Estimates for ideal, clean interfaces

Q: What does ML-predicted r²SCAN+rVV10 give for Fm-3m LaSe(100) on P42/mnm RuO2(100)?
A: The work of separation is 3.24 J/m^2.

Task: estimate the ML-predicted r²SCAN+rVV10 result for Pd(111) [Fm-3m]/V(111) [Im-3m].
Answer: work of separation 5.15 J/m^2

Q: What does ML-predicted r²SCAN+rVV10 give for Pd3S(001) [Cmcm]/TiW(111) [Fd-3m] [bcc (111)]?
A: The work of separation is 5.07 J/m^2.

Task: estimate the ML-predicted r²SCAN+rVV10 result for Mg(0001) on NiGe(011) (MnP structure) (remark: this method has passed no lab check, and failed one on pairs that react).
Answer: work of separation 1.92 J/m^2

Q: What does ML-predicted r²SCAN+rVV10 give for SmRh(100) [Pm-3m]/Sr2TiO4(001) [I4/mmm] (remark: this method failed a lab check: work of separation)?
A: The work of separation is 1.67 J/m^2.

Task: estimate the ML-predicted r²SCAN+rVV10 result for Pm-3m CoGa(111) on Pnma NiSi(001).
Answer: work of separation 4.01 J/m^2

Task: estimate the ML-predicted r²SCAN+rVV10 result for MgGeN2(100) [Pna21]/TiS3(001) [P21/m].
Answer: work of separation 0.58 J/m^2

Task: estimate the ML-predicted r²SCAN+rVV10 result for TaNi2(001) [I4/mmm]/Ba2ZnAs2(010) [Ibam] (remark: this method failed a lab check: work of separation).
Answer: work of separation 1.48 J/m^2

Task: estimate the ML-predicted r²SCAN+rVV10 result for Pd3B(001) [Pnma]/MgPd(110) [Pm-3m].
Answer: work of separation 3.02 J/m^2

Task: estimate the ML-predicted r²SCAN+rVV10 result for LaZn5(0001) [P6/mmm]/HgCdTe2(001) [P-4m2] [zincblende (100)] (remark: this method failed a lab check: work of separation).
Answer: work of separation 1.12 J/m^2

Q: What does ML-predicted r²SCAN+rVV10 give for Cu(111) [Fm-3m]/SrCO3(100) [Pnma] (remark: this method failed a lab check: work of separation)?
A: The work of separation is 0.68 J/m^2.

Task: estimate the ML-predicted r²SCAN+rVV10 result for LaGa2(10-12) [P6/mmm]/MgGeAs2(001) [I-42d] (remark: this method failed a lab check: work of separation).
Answer: work of separation 2.06 J/m^2

Q: What does ML-predicted r²SCAN+rVV10 give for Pd3S(111) [Cmcm]/WO3(001) [P4/nmm] (remark: this method failed a lab check: work of separation)?
A: The work of separation is 0.68 J/m^2.

Q: What does ML-predicted r²SCAN+rVV10 give for CuAl(10-1) [C2/m]/YB2(10-10) [P6/mmm]?
A: The work of separation is 3.85 J/m^2.

Task: estimate the ML-predicted r²SCAN+rVV10 result for I4/mmm Sr4As2O(101) on R-3 ZnGeO3(0001).
Answer: work of separation 1.73 J/m^2

Task: estimate the ML-predicted r²SCAN+rVV10 result for B13C2(01-12) [R-3m]/Ta3N5(110) [Cmcm] (remark: this method failed a lab check: work of separation).
Answer: work of separation 2.75 J/m^2

Task: estimate the ML-predicted r²SCAN+rVV10 result for La2O2Se(01-11) [P-3m1]/Sr2Ge(001) [Pnma].
Answer: work of separation 0.68 J/m^2

Task: estimate the ML-predicted r²SCAN+rVV10 result for TmIn3(110) [Pm-3m]/In(110) [I4/mmm].
Answer: work of separation 1.43 J/m^2

Q: What does ML-predicted r²SCAN+rVV10 give for I4/mcm Zr2Ni(211) on Fm-3m Co(111)?
A: The work of separation is 4.23 J/m^2.

Task: estimate the ML-predicted r²SCAN+rVV10 result for P-3m1 PtSe2(0001) on F-43m YNiBi(100) (remark: this method failed a lab check: work of separation).
Answer: work of separation 1.1 J/m^2

Task: estimate the ML-predicted r²SCAN+rVV10 result for ZrTe(11-20) [P-6m2]/V5Si3(100) [I4/mcm].
Answer: work of separation 2.65 J/m^2

Q: What does ML-predicted r²SCAN+rVV10 give for Sc(0001) on top of Li2CO3(001) (remark: this method failed a lab check: a work of adhesion's change between two substrates)?
A: The work of separation is 0.59 J/m^2.

Task: estimate the ML-predicted r²SCAN+rVV10 result for FeRh(111) [Pm-3m]/RbLaS2(0001) [R-3m] (remark: this method failed a lab check: work of separation).
Answer: work of separation 0.35 J/m^2

Task: estimate the ML-predicted r²SCAN+rVV10 result for Cr2AlC(0001) [P63/mmc]/Pd2Si(11-21) [P-62m].
Answer: work of separation 4.26 J/m^2

Task: estimate the ML-predicted r²SCAN+rVV10 result for Ti2N(111) [P42/mnm]/Cu2ZnSiTe4(103) [I-42m] (remark: this method failed a lab check: work of separation).
Answer: work of separation 2.34 J/m^2

Q: What does ML-predicted r²SCAN+rVV10 give for BaTiO3(11-20) [R3m]/InS(100) [Pnnm]?
A: The work of separation is 0.68 J/m^2.

Task: estimate the ML-predicted r²SCAN+rVV10 result for Ni(111) [Fm-3m]/Mg3NF3(100) [Pm-3m] (remark: this method failed a lab check: work of separation).
Answer: work of separation 1.32 J/m^2

Task: estimate the ML-predicted r²SCAN+rVV10 result for ThTe(110) [Pm-3m]/Ni3C(10-14) [R-3c].
Answer: work of separation 3.44 J/m^2

Task: estimate the ML-predicted r²SCAN+rVV10 result for HfO2(010) [Pbca]/NiSi3P4(102) [I-42m].
Answer: work of separation 1.73 J/m^2

Task: estimate the ML-predicted r²SCAN+rVV10 result for YbIn(110) [Pm-3m]/TlInS2(10-12) [P63/mmc] (remark: this method failed a lab check: work of separation).
Answer: work of separation 1.33 J/m^2

Task: estimate the ML-predicted r²SCAN+rVV10 result for Co(100) [Fm-3m]/ZrNi3(10-11) [P63/mmc].
Answer: work of separation 4.04 J/m^2

Task: estimate the ML-predicted r²SCAN+rVV10 result for ThNi2(0001) [P6/mmm]/HfO2(100) [P42/nmc] (remark: this method failed a lab check: work of separation).
Answer: work of separation 1.85 J/m^2